Values estimated by a neural network.

the B-type pentoxide-type Ta₂O₅(100)/Pb(111) interface was studied in ML-r2SCAN+rVV10 with HSE06 band edges, where its Schottky barrier to the conduction band equals 0.40 eV.
Within ML-r2SCAN+rVV10 with HSE06 band edges, Ni(111) on BeO(10−10) (wurtzite structure) is found to have a Schottky barrier to the conduction band of 5.39 eV.
Ag(001) on BeAl2O4(101) (olivine structure) was studied in ML-r2SCAN+rVV10 with HSE06 band edges, where its Schottky barrier to the conduction band equals 4.69 eV.
the bixbyite-type Sc₂O₃(110)/K(110) interface was studied in ML-r2SCAN+rVV10 with HSE06 band edges, where its Schottky barrier to the conduction band equals 1.18 eV.